Estimates from a network trained on simulations (not first-principles results).

Calculations on La7Sn3Ge3(0001) surface (R-3m) with ML-DFT-r2SCAN yield a vacuum work function of 2.70 eV.

Calculations on Ra3SrV4O12F4 (P21/c) with ML-DFT-r2SCAN yield a mh* of 9.8 m_e.